Properties predicted by machine learning for known or invented materials

H<sub>6</sub>SSi<sub>2</sub> (Pbcn) by ML-r2SCAN+rVV10 => shear modulus of elasticity 5.0 GPa